Rough figures, taken from calculations and perturbed at random

B1 magnesia, (Al_Mg–Ti_Mg) defect complex / approximate HSE / pairing energy (Al_Mg• + Ti_Mg• -> (Al_Mg–Ti_Mg)••, positive means attraction): -0.37 eV
hexagonal gallium(III) nitride, (O_N–N_i) defect complex / approximate HSE / pairing energy (Fermi level in the middle of the gap, positive means attraction): 0.41 eV
AlN (P63mc), Ca migration by the vacancy mechanism, wurtzite, on Al's site, paired with a vacancy of Al, charge -4 / approximate r²SCAN (remark: The guest and the vacancy have formal charges of one sign, so they may repel, and be kept together only by the definition) / ΔE_m for migration in the (0 0 1) plane: 2.48 eV
monoclinic ZrO2 (P21/c), Ca on Zr's site next to N on O's site / approximate HSE / pairing energy (Ca_Zr′′ + N_O•••• -> (Ca_Zr–N_O)••, positive means attraction): 2.21 eV